# Surrogate-model predictions (not first-principles results)

## Au5InSi2 (I4/mcm, tetragonal), In and Si on each other's sites, charge: 0
ML-DFT (r2SCAN) results
defect formation energy E_form of a closely spaced antisite pair: 0.2 eV